| compound | symmetry | functional | mean electron effective mass [m_e] |
|---|---|---|---|
| KVP2Te6 | P1 | ML-DFT-r2SCAN | 3.7 |
| Li2CdSiSe4 | C2/m | ML-DFT-r2SCAN | 0.37 |
| Zn2TiO4 | P4122 | ML-DFT-r2SCAN | 2.11 |
| Lu6ZnGe2Se14 | P3 | ML-DFT-r2SCAN | 0.53 |
| KBa2UO5 | Immm | ML-r²SCAN+U | 1.57 |
| Tl2MgSe2 | Cmc21 | ML-r²SCAN+rVV10 | 0.38 |
| CdSiBr | P21/m | ML-r²SCAN+rVV10 | 0.244 |
| Ta2SbO7F | Cmmm | ML-DFT-r2SCAN | 0.56 |
| Rb5KTe3 | C2/c | ML-r²SCAN+rVV10 | 0.31 |
| Fe2TcVO6 | P1 | ML-r²SCAN+U | 7.4 |
| InB2N3 | Cmc21 | ML-DFT-r2SCAN | 0.37 |
| AgCuPO4 | C2/c | ML-DFT-r2SCAN | 18.4 |
| Fr4Na8AsAu3Se16 | P1 | ML-r²SCAN+rVV10 | 1.16 |
| Sc(HCO2)3 (scandium formate) | R-3c | ML-r²SCAN+rVV10 | 2.26 |
| PtS2O8 | C2/m | ML-r²SCAN+rVV10 | 2.74 |
| SrIn2C2 | P-3m1 | ML-HSE06 with spin-orbit coupling where it matters, over all directions | 0.159 |